Q: What does ML-r²SCAN give for Au6Pd2Ac [No. 12]?
A: The reflectivity at 450 nm is 48.0 %.

Q: What does ML-r²SCAN give for Ni15Mg4Ca [No. 123]?
A: The reflectivity at 450 nm is 57.9 %.

Q: What does ML-r²SCAN give for Fe4EuAs3 [No. 123]?
A: The reflectivity at 450 nm is 42.3 %.

Q: What does ML-r²SCAN give for Al2Pd3Si2 [No. 71]?
A: The reflectivity at 450 nm is 48.2 %.